Estimates for ideal, clean interfaces

Amm2 KNbO3(100) on P42/nmc ZrO2(001); ML-estimated r2SCAN+rVV10; work of separation: 0.74 J/m²